Machine-learning estimates, not calculations

{"compound": "P63/mmc Hf(10-11) on Pm-3m LaPd3(111)", "method": "surrogate r²SCAN+rVV10", "interface separation energy [J m-2]": 3.2}
{"compound": "P-3m1 SiTe2(01-11)/Fm-3m ZrC(100) interface", "method": "surrogate r²SCAN+rVV10", "interface separation energy [J m-2]": 1.15}
{"compound": "R-3 ZnPdF6(0001)/R-3c Ga2O3(0001) interface", "method": "surrogate r²SCAN+rVV10", "interface separation energy [J m-2]": 1.46}
{"compound": "Fd-3m PrMg2(100)/F-43m TbNiSb(100) interface", "method": "surrogate r²SCAN+rVV10", "remark": "this method failed a lab check: work of separation", "interface separation energy [J m-2]": 2.36}
{"compound": "P6_222 NbGe2(10-11)/P6/mmm BaAg5(11-21) interface", "method": "surrogate r²SCAN+rVV10", "interface separation energy [J m-2]": 1.86}
{"compound": "Im-3m Mo(100)/I4/mcm W5Si3(110) interface", "method": "surrogate r²SCAN+rVV10", "interface separation energy [J m-2]": 4.93}
{"compound": "P63/mmc AuSn(10-10) on Fm-3m Rh2P(111)", "method": "surrogate r²SCAN+rVV10", "interface separation energy [J m-2]": 1.92}
{"compound": "Fm-3m PaN(100)/Fm-3m Au(110) interface", "method": "surrogate r²SCAN+rVV10", "interface separation energy [J m-2]": 2.57}
{"compound": "P4/mmm FePt(001)/P4/nmm LaCuOS(102) interface", "method": "surrogate r²SCAN+rVV10", "remark": "this method failed a lab check: work of separation", "interface separation energy [J m-2]": 2.05}
{"compound": "Cmcm ScGe(010) on Cmcm HfGe2(021)", "method": "surrogate r²SCAN+rVV10", "interface separation energy [J m-2]": 1.84}
{"compound": "P6_3/mmc MoSe2(0001)/P-4m2 Si3Ge(110) [diamond structure (100)] interface", "method": "surrogate r²SCAN+rVV10", "interface separation energy [J m-2]": 0.35}
{"compound": "Pm-3m LaZn(111)/Fm-3m NbC(100) interface", "method": "surrogate r²SCAN+rVV10", "interface separation energy [J m-2]": 2.1}
{"compound": "Fm-3m Co2MnSi(111)/Fm-3m Rh2P(111) interface", "method": "surrogate r²SCAN+rVV10", "interface separation energy [J m-2]": 4.25}
{"compound": "Fm-3m Na2Te(111) on Pnma Sn2S3(001)", "method": "surrogate r²SCAN+rVV10", "interface separation energy [J m-2]": 0.3}
{"compound": "P6_3/mmc V2AlC(0001)/Pbam Bi2Al4O9(010) interface", "method": "surrogate r²SCAN+rVV10", "remark": "this method failed a lab check: work of separation", "interface separation energy [J m-2]": 2.68}
{"compound": "P4/mmm CoPt(101) on P21/c La2Si2O7(011)", "method": "surrogate r²SCAN+rVV10", "remark": "this method failed a lab check: work of separation", "interface separation energy [J m-2]": 0.69}